Crystal	Symmetry	Functional	Remark	Result
amorphous silicon sodium germanium boron oxide (Si0.49Na0.23Ge0.23B0.05O1.63)	-	ML-r²SCAN+rVV10	a learned potential made the glass	formation energy E_f -2.52 eV atom⁻¹
Be4NaO7Sb	P63mc	ML-r²SCAN	-	optical dielectric constant 3.17